Surrogate-model predictions

ML-hybrid DFT (HSE06) predicts that a defect pair of a calcium substitutional on silicon and an yttrium substitutional on silicon in β-Si3N4 [P63/m, No. 176] (remark: shallow levels aren't counted) has a charge-state transition level (-2/-1) referenced to the VBM of 1.98 eV. estimated hybrid DFT (HSE06) gives Ga on Hf's site next to Ge on Hf's site in HfZrO4 [Pc] (an ordered alloy) a complex binding energy (positive means attraction) for Ga(Hf)′′′ + Ge(Hf)′′ → (Ga(Hf)–Ge(Hf))′′′′′ of -0.43 eV. surrogate hybrid DFT (HSE06) gives interstitial iron (Fe(i)) diffusion in cubic O3 Sc2 [Ia-3, No. 206] (bixbyite, triply positive) a migration barrier of 1.56 eV. ML-hybrid DFT (HSE06) predicts that a defect pair of a tin substitutional on hafnium and an interstitial hydrogen atom in monoclinic HfO2 (remark: shallow levels aren't counted) has a charge-state transition level (-1/+1) referenced to the VBM of 3.9 eV. ML-predicted DFT (r2SCAN) predicts that W migration by the interstitial mechanism in Ga2O3 [C2/m] (β-phase, charge +2) has a migration barrier of 1.19 eV. surrogate hybrid DFT (HSE06) gives a defect pair of sulfur on a lattice site and an interstitial nitrogen atom in diamond-cubic Ge a complex binding energy (positive means attraction) for Fermi energy at mid-gap of 1.51 eV. ML-estimated hybrid DFT (HSE06) gives K on C's site next to S on C's site in C [Fd-3m] a complex binding energy (positive means attraction) for K(C)′ + S(C)^{••} → (K(C)–S(C))^{•} of 5.12 eV. ML-estimated hybrid DFT (HSE06) gives a defect pair of a germanium substitutional on silicon and an interstitial lithium atom in α-quartz SiO2 [P3221, No. 154] a complex binding energy (positive means attraction) for Fermi energy at mid-gap of 0.02 eV. ML-predicted hybrid DFT (HSE06) gives S on Si's site next to interstitial K in diamond cubic Si [Fd-3m] (remark: shallow levels aren't counted) a charge-state transition level (0/+1) referenced to the VBM of 1.06 eV. estimated DFT (r2SCAN) predicts that Re migration by the vacancy mechanism in CaF2 [Fm-3m] (fluorite-type, on Ca's site, paired with a vacancy of Ca, charge 0) has a migration barrier of 2.93 eV. surrogate hybrid DFT (HSE06) gives a defect pair of an interstitial copper atom and interstitial oxygen in alpha-Al2O3 a complex binding energy (positive means attraction) for Cu(i)^{••} + O(i)^{×} → (Cu(i)–O(i))^{••} of 0.39 eV. estimated DFT (r2SCAN) gives interstitial molybdenum (Mo(i)) diffusion in hexagonal C1 Si1 [P63mc, No. 186] (4H, doubly positive) a migration barrier of 2.99 eV. estimated hybrid DFT (HSE06) predicts that Br on N's site next to Li on Al's site in wurtzite AlN [P63mc] (remark: shallow levels aren't counted) has a charge-state transition level (+1/+2) referenced to the VBM of 0.42 eV. estimated hybrid DFT (HSE06) gives a defect pair of an iodine substitutional on tellurium and a lanthanum substitutional on cadmium in zinc-blende CdTe [F-43m, No. 216] a complex binding energy (positive means attraction) for neutral pair from neutral constituents of 0 eV. ML-hybrid DFT (HSE06) gives a vacancy of N next to interstitial Co in wurtzite GaN [P63mc] a complex binding energy (positive means attraction) for Fermi energy at the valence band edge of -1.3 eV. ML-DFT (r2SCAN) predicts that interstitial palladium (Pd(i)) diffusion in cubic Ga1 P1 [F-43m, No. 216] (zinc-blende, net charge 0) has a migration barrier of 0.48 eV. estimated hybrid DFT (HSE06) predicts that a defect pair of phosphorus on the indium site and a tantalum substitutional on indium in zinc-blende InP (remark: shallow levels aren't counted) has a charge-state transition level (+3/+4) referenced to the VBM of 0.25 eV. ML-estimated hybrid DFT (HSE06) predicts that a defect pair of a phosphorus substitutional on boron and a silicon substitutional on arsenic in cubic BAs [F-43m, No. 216] has a complex binding energy (positive means attraction) for neutral pair from neutral constituents of 2.23 eV. ML-predicted hybrid DFT (HSE06) predicts that a defect pair of a magnesium substitutional on gallium and an interstitial vanadium atom in ZB GaAs has a complex binding energy (positive means attraction) for neutral pair from neutral constituents of 1.69 eV. ML-estimated hybrid DFT (HSE06) predicts that a defect pair of a barium substitutional on zirconium and a gallium substitutional on zirconium in m-ZrO2 (remark: shallow levels aren't counted) has a charge-state transition level (-1/0) referenced to the VBM of 0.84 eV. ML-hybrid DFT (HSE06) gives a defect pair of a scandium substitutional on magnesium and an interstitial iron atom in cubic Mg1 O1 [Fm-3m, No. 225] (remark: shallow levels aren't counted) a charge-state transition level (-1/0) under the CBM of 0.16 eV. ML-hybrid DFT (HSE06) gives a defect pair of a boron substitutional on gallium and a strontium substitutional on gallium in GaSb-I a complex binding energy (positive means attraction) for Fermi energy at the valence band edge of 0.29 eV. surrogate hybrid DFT (HSE06) predicts that a defect pair of a beryllium substitutional on titanium and a tantalum substitutional on titanium in rutile (TiO2) (remark: shallow levels aren't counted) has a charge-state transition level (-1/+1) referenced to the VBM of 0.63 eV. ML-predicted DFT (r2SCAN) predicts that vacancy-assisted diffusion of substitutional niobium on silicon sites in orthorhombic Si2 Ti1 [Fddd, No. 70] (C54) has a migration barrier of 1.54 eV. surrogate hybrid DFT (HSE06) predicts that Cu on Zn's site next to Hf on Zn's site in wurtzite ZnO [P63mc] has a complex binding energy (positive means attraction) for Cu(Zn)^{×} + Hf(Zn)^{••} + e⁻ → (Cu(Zn)–Hf(Zn))^{•} of 0.81 eV. ML-hybrid DFT (HSE06) predicts that a defect pair of a fluorine substitutional on oxygen and an iron substitutional on silicon in hafnon (HfSiO4) (remark: shallow levels aren't counted) has a charge-state transition level (-3/-1) referenced to the VBM of 6.3 eV. estimated hybrid DFT (HSE06) predicts that a defect pair of a niobium substitutional on germanium and an interstitial carbon atom in rutile GeO2 [P42/mnm, No. 136] (remark: shallow levels aren't counted) has a charge-state transition level (+2/+3) referenced to the VBM of 1.78 eV. surrogate DFT (r2SCAN) predicts that vacancy-assisted diffusion of substitutional bromine on tellurium sites in cubic Te1 Zn1 [F-43m, No. 216] (zinc-blende, triply positive) has a migration barrier of 1.39 eV. ML-estimated hybrid DFT (HSE06) predicts that Nb on B's site next to interstitial C in BN [F-43m] (remark: shallow levels aren't counted) has a charge-state transition level (-1/0) under the CBM of 1.53 eV. ML-estimated hybrid DFT (HSE06) gives a defect pair of a hafnium substitutional on silicon and an interstitial hydrogen atom in sinoite (Si2N2O) (remark: shallow levels aren't counted) a charge-state transition level (-3/-1) referenced to the VBM of 6.61 eV. estimated DFT (r2SCAN) gives interstitial sulfur (S(i)) diffusion in tetragonal O2 Sn1 [P42/mnm, No. 136] (rutile, doubly negative) a migration barrier of 0.46 eV.